CaZrAs [P4/nmm] | ML-DFT-r2SCAN | formation energy: -1.08 eV/atom
Ti2In [Cmcm, No. 63] | ML-DFT-r2SCAN | formation energy: -0.20 eV/atom
SrYCuTe2Se [P3, No. 143] | ML-r²SCAN+rVV10 | formation energy: -1.53 eV/atom
YCdO3 [P21/m] | ML-r²SCAN+U | formation energy: -2.39 eV/atom
BaIn(BF4)F2 [P-1, No. 2] | ML-PBE0 | formation energy: -3.15 eV/atom
Au2CdGeTe4 [C2, No. 5] | ML-optB86b-vdW | formation energy: -0.05 eV/atom
BaZn2O3 [Imm2] | ML-r²SCAN+rVV10 | formation energy: -2.07 eV/atom
NaPtIn2 [Fm-3m] | ML-r²SCAN+rVV10 | formation energy: -0.42 eV/atom
Ti2CrNi9 [P4/mmm, No. 123] | ML-DFT-r2SCAN | formation energy: -0.27 eV/atom
Be3Al13N15 [R3m, No. 160] | ML-DFT-r2SCAN | formation energy: -1.51 eV/atom
SrCrKAs2 [R-3m, No. 166] | ML-r²SCAN+rVV10 | formation energy: -0.74 eV/atom
La3Sc5Bi2PdRu7 [P2_1/m, No. 11] | ML-DFT-r2SCAN | formation energy: -0.57 eV/atom
RbNd2AgO4 [Cmcm, No. 63] | ML-r²SCAN+rVV10 | formation energy: -2.62 eV/atom
AgZn(SO4)2 [C2/m] | ML-DFT-r2SCAN | formation energy: -1.28 eV/atom
Ca2O3 [R-3c, No. 167] | ML-r²SCANh | formation energy: -2.61 eV/atom
Ti4Ni2Ag2IrPt [I-4m2, No. 119] | ML-DFT-r2SCAN | formation energy: -0.46 eV/atom
La10Ga2Cu3Au15 [R-3m] | ML-DFT-r2SCAN | formation energy: -0.77 eV/atom
Ca2LaAu6Zn9 [P6/mmm, No. 191] | ML-DFT-r2SCAN | formation energy: -0.49 eV/atom
ReOs2Ir [Cmcm, No. 63] | ML-DFT-r2SCAN | formation energy: -0.17 eV/atom
La2Al9Sn3Ir2 [Pm-3m, No. 221] | ML-DFT-r2SCAN | formation energy: -0.57 eV/atom
LiAgCO3 [Ibca, No. 73] | ML-DFT-HSE06 | formation energy: -1.33 eV/atom
WPd4 [I4/m] | ML-DFT-r2SCAN | formation energy: -0.03 eV/atom
Ag3BiO6 [P21/c] | ML-DFT-r2SCAN | formation energy: -0.40 eV/atom
Ca4(O2)F6 [C2/m, No. 12] | ML-r²SCAN+rVV10 | formation energy: -3.69 eV/atom